Estimated by a model fitted to DFT

| formula | theory | work of interfacial separation [J/m²] |
|---|---|---|
| YPt₃(111) on Cu(100) | ML-r²SCAN+rVV10 | 3.45 |